Compound  Symmetry  System  Theory  Remark  Result
Ge–As–Te glass (48 at.% Ge, 26 at.% As and 26 at.% Te)  -  -  ML-r2SCAN+rVV10  a learned potential made the glass  elastic modulus 39.3 GPa
monoclinic Zn<sub>2</sub>Be<sub>5</sub>O<sub>7</sub>  No. 5  (100) surface, from the bulk band edges  ML-r²SCAN  -  ionisation energy 6.62 eV